Approximate values: calculated results with some random noise added.

In the approximate HSE06 description of interstitial N diffusion in TiO₂ (I4₁/amd, No. 141, anatase, q = +3), the 3D migration barrier is 2.46 eV.
The approximate r2SCAN data give the 3D migration barrier for vacancy-mediated Mo diffusion on the Co sublattice in CoSi₂ (Fm-3m, No. 225, fluorite-type) as about 2.3 eV.
With exchange and correlation described by approximate HSE06, the migration barrier height along [0 0 1] for interstitial Zn diffusion in Si₃N₄ (P6₃/m, No. 176, β-phase, q = 0) is about 0.0 eV.
Modelling interstitial Zr diffusion in InGaZnO₄ (P2/m, No. 10, ordered crystalline, q = +4) (remark: In r2SCAN a form with the displaced host atom further from the guest, or the host further rearranged, lies up to 0.9 eV below the lowest compact form) with approximate r2SCAN, one finds that the migration barrier height along [0 1 0] is 1.69 eV.
If approximate r2SCAN is used for C migration by the interstitial mechanism in ZrO2 (P21/c, monoclinic, charge -2), the resulting migration energy in the (1 0 0) plane is about 2.44 eV.
Approximate HSE06 | interstitial Ge diffusion in SiC (F-43m, No. 216, 3C, q = +4) | 3D migration barrier | 3.92 eV
At the approximate HSE06 level, the migration barrier height along [0 0 1] for interstitial Sb diffusion in HfZrO₄ (Pc, No. 7, ordered ferroelectric, q = -1) (remark: In r2SCAN a form with the displaced host atom further from the guest, or the host further rearranged, lies up to 0.4 eV below the lowest compact form) is 0.71 eV.
Our approximate HSE06 estimate of the 3D migration barrier for interstitial Zn diffusion in AlAs (F-43m, No. 216, zinc-blende, q = +2) is about 0.9 eV.
With the approximate HSE06 functional, the migration energy in the (0 0 1) plane for Cl migration by the vacancy mechanism in MoS2 (P63/mmc, bulk 2H, on S's site, paired with a vacancy of S, charge +1) (remark: In r2SCAN, at the highest saddle, a mostly empty level lies below the host's valence edge, so the defect may not quite hold this charge there) works out to about 3.49 eV.
Here the migration barrier height along [0 0 1] for vacancy-mediated S diffusion on the O sublattice in SiO₂ (P3₂21, No. 154, α-quartz, q = 0) (remark: At the highest saddle the closed shell isn't the lowest electronic state) is given by approximate HSE06 as about 5.6 eV.
Density functional theory with approximate HSE06 puts the 3D migration barrier for interstitial Ga diffusion in In₂O₃ (Ia-3, No. 206, bixbyite, q = +3) at 1.46 eV.
According to approximate r2SCAN, the 3D migration barrier for interstitial Ru diffusion in BN (F-43m, No. 216, zinc-blende, q = +2) equals about 3.79 eV.
